AgTcO4 (001)/Dy2O3 (110) was studied in ML-r2SCAN+rVV10, where its shortest distance across equals 2.19 Å. Fm-3m Pt(110) on Fm-3m ErSb(100), fit 2 was studied in ML-r2SCAN+rVV10, where its shortest distance across equals 2.61 Å. Within ML-r2SCAN+rVV10, Pt6Si5 (001)/BiGaO3 (001) is found to have a shortest distance across of 1.65 Å. Within ML-r2SCAN+rVV10, Hf3AlN (021)/Ge2As2Te5 (0001) is found to have a shortest distance across of 2.66 Å. Cr (100)/YB6 (111) was studied in ML-r2SCAN+rVV10, where its shortest distance across equals 2.15 Å. Within ML-r2SCAN+rVV10, rhombohedral Ga2O3 (10-11)/cubic CuI (100) is found to have a shortest distance across of 1.95 Å. BiSe2 (100)/LaMg (110) was studied in ML-r2SCAN+rVV10, where its shortest distance across equals 2.60 Å. KI (100)/InF3 (0001) was studied in ML-r2SCAN+rVV10, where its shortest distance across equals 2.52 Å. Cu2GeTe3 (010)/Ge (110) was studied in ML-r2SCAN+rVV10, where its shortest distance across equals 2.39 Å. ZrSi2 (010)/SrSb2O6 (10-11) was studied in ML-r2SCAN+rVV10, where its shortest distance across equals 1.95 Å. In (110)/In2Ge2O7 (010) was studied in ML-r2SCAN+rVV10, where its shortest distance across equals 2.19 Å. Immm Na2PtO2(001) on P-43m Cu3VSe4(110) was studied in ML-r2SCAN+rVV10, where its shortest distance across equals 1.89 Å.